Crystal; Functional; Remark; Work of separation [J/m²]
Mg(101̄1) (P6₃/mmc)/Sb₂Te₂Se(0001) (R3̄m); ML-r²SCAN+rVV10; this method failed a lab check; 0.56
SrAg₅(101̄0) (P6/mmm)/Mg₃BN₃(101̄0) (P6₃/mmc), lattice match 2; ML-r²SCAN+rVV10; this method failed a lab check; 1.15
TiH₂(101) (I4/mmm)/Cs₂HgO₂(001) (I4/mmm), lattice match 2; ML-r²SCAN+rVV10; this method failed a lab check; 0.20
NdS(100) (Fm3̄m)/TaIrTe₄(001) (Pmn2₁); ML-r²SCAN+rVV10; this method failed a lab check; 0.98
Tm(101̄1) (P6₃/mmc)/Cs₂ZrCl₆(111) (Fm3̄m); ML-r²SCAN+rVV10; this method failed a lab check; 0.73
SrIn₂P₂(0001) (P6₃/mmc)/GaAs(110) (F4̄3m), lattice match 3; ML-r²SCAN+rVV10; this method failed a lab check; 1.30
LaP(100) (Fm3̄m)/CdGeAs₂(110) (I4̄2d); ML-r²SCAN+rVV10; this method failed a lab check; 0.75
Ba₄As₂O(001) (I4/mmm)/Cu₂ZnSnS₄(100) (I4̄); ML-r²SCAN+rVV10; this method failed a lab check; 1.09